Estimates for ideal, clean interfaces

We ran ML-estimated r²SCAN+rVV10 on the hexagonal Hf(10-10)/orthorhombic Ag<sub>2</sub>BaSnS<sub>4</sub>(100) interface (remark: this method failed a lab check: work of separation) and found that its interfacial work of separation is 2.7 J/m².

We ran ML-estimated r²SCAN+rVV10 on the cubic Mg<sub>2</sub>Ge(110)/cubic MgRh<sub>2</sub>O<sub>4</sub>(110) interface and found that its interfacial work of separation is 3.4 J/m².

We ran ML-estimated r²SCAN+rVV10 on the tetragonal InBi(001)/fcc Ni(110) interface and found that its interfacial work of separation is 2.35 J/m².

We ran ML-estimated r²SCAN+rVV10 on Pa-3 FeS2(100) on Fm-3m KBr(100) and found that its interfacial work of separation is 0.25 J/m².

We ran ML-estimated r²SCAN+rVV10 on Fm-3m Pb(100) on P4/nmm BaHI(001) (remark: this method failed a lab check: work of separation) and found that its interfacial work of separation is 0.25 J/m².

We ran ML-estimated r²SCAN+rVV10 on the CsCl-type NdHg(111)/tetragonal InPS<sub>4</sub>(100) interface (remark: this method failed a lab check: work of separation) and found that its interfacial work of separation is 2.46 J/m².

We ran ML-estimated r²SCAN+rVV10 on the CsCl-type YbIn(111)/rhombohedral Bi<sub>2</sub>Se<sub>3</sub>(0001) interface (remark: this method failed a lab check: work of separation) and found that its interfacial work of separation is 0.98 J/m².

We ran ML-estimated r²SCAN+rVV10 on the bcc Nb(110)/monoclinic LaTaO<sub>4</sub>(100) interface (remark: this method failed a lab check: work of separation) and found that its interfacial work of separation is 1.54 J/m².